Compound; Symmetry; Method; Remark; Highest Γ-point phonon frequency [cm⁻¹]
triclinic Ba2Na5Ca3InP6; P-1; ML-DFT (r2SCAN); without LO-TO splitting; 310
monoclinic BaV4CuO10; P21/m; ML-r2SCAN+U; without LO-TO splitting; 937
hexagonal Mg2Mn3O8; P63mc; ML-r2SCAN+U; without LO-TO splitting; 718
tetragonal Nb7As2S14; I4/m; ML-DFT (r2SCAN); without LO-TO splitting; 410
orthorhombic BeTlAuS2; Pna21; ML-hybrid DFT (HSE06); without LO-TO splitting; 634
orthorhombic Zr2SiN4; Pnma; ML-hybrid DFT (HSE06); without LO-TO splitting; 959
tetragonal AgScGeTe4; I-4; ML-r2SCAN+rVV10; without LO-TO splitting; 252
monoclinic Ca(Sb3)2·2H2O; P21/c; ML-r2SCAN+rVV10; without LO-TO splitting; 2962
triclinic ordered Ga7Sb3.5As4P2.5; P-1; ML-r2SCAN+rVV10; without LO-TO splitting; 359
monoclinic Co2Ga4O9; C2/m; ML-DFT (r2SCAN); without LO-TO splitting; 780
monoclinic Li4CaW3O12; P2/c; ML-DFT (r2SCAN); without LO-TO splitting; 921
monoclinic Li3Ba2NbN4; C2/c; ML-hybrid DFT (HSE06); without LO-TO splitting; 829